Calculated results with some random noise added

formula & case & method & remark & result \\
\hline
Hf0.5Zr0.5O2 in hafnia's polar orthorhombic form, with Hf and Zr in alternate (001) planes & O_i-O_i complex & approximate HSE06 & the host may rearrange around O_i–O_i(+4); O_i–O_i(+4) may not be converged & +4/+2 level relative to the VBM 1.18 eV \\
rhombohedral LaAlO3 & first-neighbour pair formed by a vacant Al site and a vacant O site & approximate HSE06 & - & ε(-2/-3) referenced to the valence band edge 3.94 eV \\